According to ML-GGA-PBEsol, the manganese germanide MnGe (space group P6/mmm) has a resistivity ρ at 300 K of 26.4 μΩ-cm. According to ML-r²SCAN, HfGaBi2 intermetallic (space group P21/m) has a resistivity ρ at 300 K of 33.5 μΩ-cm. At the ML-PBEsol + spin-orbit coupling level, BaMgPt2Zn intermetallic (space group I-4m2) shows a resistivity ρ at 300 K of 18.7 μΩ-cm. At the ML-GGA-PBEsol level, the yttrium aluminum carbide Y5Al2C3 (space group R-3m) shows a resistivity ρ at 300 K of 75 μΩ-cm. According to ML-r²SCAN, Ca3Sc6Co18Si18Pt2 (space group I-4m2) has a resistivity ρ at 300 K of 25.0 μΩ-cm. At the ML-r²SCAN level, the rhodium boride RhB (space group Pmc21) shows a resistivity ρ at 300 K of 18.3 μΩ-cm. At the ML-r²SCAN level, the zirconium palladium germanide Zr4PdGe (space group I422) shows a resistivity ρ at 300 K of 102 μΩ-cm. At the ML-GGA-PBEsol level, the nickel gallium boride Ni5GaB2 (space group Immm) shows a resistivity ρ at 300 K of 16.4 μΩ-cm. At the ML-r²SCAN level, Hf8V3Ga intermetallic (space group P-1) shows a resistivity ρ at 300 K of 188 μΩ-cm. According to ML-r²SCAN, the potassium copper zinc telluride KCu3ZnTe2 (space group P4/nmm) has a resistivity ρ at 300 K of 49 μΩ-cm. According to ML-r²SCAN, Ca5ZnPb3 intermetallic (space group P63/mcm) has a resistivity ρ at 300 K of 109 μΩ-cm. At the ML-PBEsol + spin-orbit coupling level, the barium cobalt plutonium sulfide BaCoPuS3 (space group Cmcm) shows a resistivity ρ at 300 K of 116 μΩ-cm. At the ML-GGA-PBEsol level, Th2Al17Zn5Re8 intermetallic (space group I4/mmm) shows a resistivity ρ at 300 K of 59 μΩ-cm. According to ML-r²SCAN, OSc6Te2 (space group P21/c) has a resistivity ρ at 300 K of 192 μΩ-cm. At the ML-GGA-PBEsol level, HgPb4 intermetallic (space group R-3m) shows a resistivity ρ at 300 K of 28.4 μΩ-cm. According to ML-GGA-PBEsol, the titanium tantalum nitride TiTa3N6 (space group P63/mcm) has a resistivity ρ at 300 K of 131 μΩ-cm. According to ML-GGA-PBEsol, the titanium iron cobalt sulfide Ti3FeCo8S16 (space group R3m) has a resistivity ρ at 300 K of 108 μΩ-cm. According to ML-r²SCAN, Er6N3Sn2 (space group P-3m1) has a resistivity ρ at 300 K of 36.7 μΩ-cm. According to ML-r²SCAN, the iridium magnesium phosphide Ir2Mg12P7 (space group P-6) has a resistivity ρ at 300 K of 126 μΩ-cm. At the ML-r²SCAN level, the manganese gallium carbide Mn6Ga2C (space group Pmma) shows a resistivity ρ at 300 K of 76 μΩ-cm. At the ML-r²SCAN level, BiDyHfMn2Sb (space group P-6m2) shows a resistivity ρ at 300 K of 91 μΩ-cm. At the ML-r²SCAN level, Tb2Ir2Pb (space group C2/c) shows a resistivity ρ at 300 K of 96 μΩ-cm. According to ML-GGA-PBEsol, Mg2Sc6B2C3 (space group P1) has a resistivity ρ at 300 K of 53 μΩ-cm. At the ML-GGA-PBEsol level, NS4Sc5 (space group Immm) shows a resistivity ρ at 300 K of 30.2 μΩ-cm.